Surrogate-model predictions for possibly hypothetical materials (not simulated directly)

[ML-r2SCAN] Cu3Sb in contact with Al2O3 (remark: a learned potential made the glass; this method failed a lab check): effective work function (EWF) = 4.38 eV
[ML-r2SCAN+rVV10] W(110)/Sr2TiO4(001) (K2NiF4 structure) (remark: this method failed a lab check): work of separation W_sep = 1.38 J/m2
[ML-HSE06 + spin-orbit coupling] Al0.625Ga0.375As0.25P0.75/GaAs0.4375P0.5625 on GaP(001) (remark: this method failed a lab check): barrier height for electrons going from Al0.625Ga0.375As0.25P0.75 to GaAs0.4375P0.5625 = 0.37 eV
[ML-HSE06] vanadyl phosphate (space group C2/m): estimated energy band gap = 2.77 eV
[ML-r2SCAN+rVV10 with HSE06 band edges] trigonal Si3N4(10-10)/tetragonal BaTe3(001): barrier height for holes going from Si3N4 to BaTe3 = -1.24 eV
[an ML model of the study of a defect (r2SCAN, against HSE06's band edges)] Hg2Nb2O7 (space group C2/c), Pr incorporated on the Hg sublattice (remark: further charges may be stable): formation energy of the defect with the Fermi level at mid-gap, under growth conditions that favour it = 0.27 eV
[ML-r2SCANh] Ca5MgS6 (space group C2/m): estimated energy band gap = 3.61 eV
[ML-r2SCAN+rVV10] C13H9N3O6S4 (space group P-1): effective hole mass = 6.0 m_e
[ML-r2SCAN on a learned potential's paths] ThTiO4 (space group I41/amd), O migration by the vacancy mechanism, charge: -2, path: the easiest: migration energy = 0.66 eV
[ML-r2SCAN with HSE06 band edges] Zn3InGaO6 (space group R3m), In-on-Zn antisite defect (remark: further charges may be stable): (0/+) donor level above the valence band = 2.78 eV
[ML-r2SCAN] RaLa3P2 (space group C2/m), (51-2) surface: vacuum work function = 2.50 eV
[ML-r2SCAN with HSE06 band edges] BaHfMnGeS6 (space group Pnma), Sn incorporated on the Mn sublattice (remark: further charges may be stable): (0/+) donor level above the valence band = 1.09 eV
[ML-r2SCAN] Cr2Hg11 (space group I-43m), single Cr ↔ Hg site swap, charge: 0: E_f (close antisite pair) = 0.64 eV
[ML-r2SCAN] Co14La (space group R-3m), (01-15) slab: surface energy σ = 2.02 J/m2
[ML-r2SCAN] VGe (space group P2_13), (100) slab: vacuum work function = 4.24 eV
[ML-r2SCAN+rVV10] Tl3AgU2Se6 (space group C2/m): estimated energy band gap = 0.40 eV
[ML-HSE06] MgInZrTe3 (space group P2_1/m): estimated energy band gap = 0.00 eV
[ML-r2SCAN] Zr9Sc4Al3Zn18Pd3 (space group P-42m): free-carrier plasma frequency = 2.32 eV
[ML-r2SCAN+rVV10 with HSE06 band edges] monoclinic BaO2H2(10-1)/cubic SiC2N4(111): barrier height for holes going from BaO2H2 to SiC2N4 = -0.51 eV
[ML-r2SCAN] Zr5C2 (space group C2/m), (041) slab: vacuum work function = 3.43 eV
[ML-r2SCAN+rVV10 with HSE06 band edges] cubic SrF2(110)/rhombohedral KSmS2(10-14) (remark: 4f levels left out): barrier height for holes going from SrF2 to KSmS2 = -4.63 eV
[ML-r2SCAN+rVV10 with HSE06 band edges] rhombohedral CaSnO3(0001)/rhombohedral CaPtF6(01-12): barrier height for holes going from CaSnO3 to CaPtF6 = 2.31 eV
[ML-r2SCAN+rVV10 with HSE06 band edges] orthorhombic TaB(010) on top of tetragonal FeF2(001) (remark: this method failed a lab check): n-type SBH = 1.96 eV
[ML-r2SCAN] Cu2RuO3 (space group C2/m), (100) slab: surface energy σ = 0.72 J/m2
[ML-r2SCAN+rVV10] non-crystalline Sn-Al-In-O (cation ratio Sn:Al:In = 37:34:29) (remark: a learned potential made the glass): formation energy E_f = -2.22 eV/atom
[ML-r2SCAN] BiLa on amorphous HfO2 (remark: a learned potential made the glass; this method failed a lab check): effective work function (EWF) = 3.34 eV
[ML-HSE06, on the structure from r2SCAN+rVV10] KLa5Te8 (space group P-1): electronic contribution to the relative permittivity at the HSE06 level = 7.12
[ML-r2SCAN and r2SCAN+rVV10] ordered InSb0.5P0.5 (space group P-1): ε(0) = 15.9
[ML-r2SCAN+rVV10] Sc4Nb3PSe8S8 (space group I-4m2): electron band mass = 0.82 m_e
[ML-r2SCAN] CsScAl4SiTe2Se4 (space group I-4m2), (100) slab: ionisation energy = 4.92 eV
[ML-r2SCAN with HSE06 band edges] titanium pyroarsenate (space group C2/c), Ti-on-As antisite defect, at the defect's most favorable μ limit (remark: further charges may be stable): E_form (E_F at midgap) = 1.34 eV
[ML-r2SCAN+rVV10] ordered In0.5GaAl0.5O3 (space group R-3c) (remark: without LO-TO splitting): highest-frequency Γ mode without LO–TO splitting = 745 1/cm